Q: What does ML-r2SCAN give for Ba$_{2}$NPdZn (P2$_{1}$/m)?
A: The interband ε2 (3 eV) is 8.

Task: estimate the ML-r2SCAN result for CaIrMg$_{4}$ (Cmcm).
Answer: net magnetic moment 0.00 μB per atom

Task: estimate the ML-r2SCAN+U result for La$_{2}$NiO$_{6}$Sn (R3).
Answer: hole density of states mass 4 m_e

Q: What does ML-r2SCAN+rVV10 and r2SCAN give for H$_{12}$N$_{6}$Na$_{2}$Sn (P$\bar{3}$)?
A: The highest polar longitudinal frequency is 3591 cm-1.

Task: estimate the ML-r2SCANh result for GeO$_{6}$TaY (P$\bar{3}$).
Answer: density 6.8 g/cm³

Q: What does ML-r2SCAN give for Mn$_{2}$Pd$_{8}$Ti (C2/m)?
A: The lowest plasmon is 8 eV.

Task: estimate the ML-r2SCAN+rVV10 with HSE06 band edges result for a cubic TaC(100) contact on rhombohedral BiAlO$_{3}$(11$\bar{2}$0) (remark: this method failed a lab check).
Answer: hole barrier 3.1 eV

Q: What does ML-r2SCAN give for IrSb$_{2}$Zn$_{3}$ (C2/m)?
A: The lowest plasma frequency is 2.4 eV.

Q: What does ML-HSE06 with spin–orbit coupling give for the In$_{x}$Al$_{1-x}$As (x = 0.375)/In$_{x}$Ga$_{1-x}$As (x = 0.5) heterojunction grown on InP(001)?
A: The estimated first layer's gap is 1.6 eV.

Task: estimate the ML-r2SCAN result for CGaTm$_{3}$ (Pm$\bar{3}$m).
Answer: states at Fermi level 0.060 per eV per atom

Q: What does ML-HSE06 give for Bi2B7H6NO18 (P3c1)?
A: The birefringence is 0.06.

Q: What does ML-HSE06 give for NaLiPdCl6 (Pnma)?
A: The estimated band gap with spin-orbit coupling is 2.4 eV.

Task: estimate the ML-r2SCAN result for Ir$_{5}$PY (P4/mmm).
Answer: sunlight absorbed by an opaque piece 38 %

Q: What does ML-r2SCAN with spin–orbit coupling give for As$_{9}$Cs$_{12}$K$_{4}$P$_{3}$ (Pbam)?
A: The conduction spin splitting coefficient α is 0.000 eV Å.

Task: estimate the ML-r2SCAN+rVV10 result for Br2O4 (Im-3).
Answer: electron density of states mass 5 m_e

Task: estimate the ML-r2SCAN result for CrPt$_{12}$ (I4/mmm).
Answer: hydrostatic bulk modulus 254 GPa